Machine-learning estimates, not calculations

When the tetragonal FePt(100)/tetragonal Ni3P(110) interface is calculated with surrogate r2SCAN+rVV10, the work of separation per unit area is 3.3 J/m2.
When the cubic Bi2Ru2O7(100)/orthorhombic GeAsSe(001) interface is calculated with surrogate r2SCAN+rVV10 (remark: this method failed a lab check: work of separation), the work of separation per unit area is 0.6 J/m2.
When P-62m TaN(11-20) on Pm-3m TbZn(111) is calculated with surrogate r2SCAN+rVV10, the work of separation per unit area is 3 J/m2.
We ran surrogate r2SCAN+rVV10 on the cubic Na2S(111)/rhombohedral AlF3(0001) interface and found that its work of separation per unit area is 1 J/m2.
We ran surrogate r2SCAN+rVV10 on the tetragonal In(001)/cubic HoS(100) interface and found that its work of separation per unit area is 1.1 J/m2.
We ran surrogate r2SCAN+rVV10 on the orthorhombic BaTiO3(010)/tetragonal SrMoO4(001) interface and found that its work of separation per unit area is 0.9 J/m2.
We ran surrogate r2SCAN+rVV10 on the tetragonal CuAu(101)/hexagonal Re(0001) interface and found that its work of separation per unit area is 3.7 J/m2.
When the TaN(10-10) (P-6m2)/orthorhombic SrHfO3(010) interface is calculated with surrogate r2SCAN+rVV10 (remark: this method failed a lab check: work of separation), the work of separation per unit area is 2 J/m2.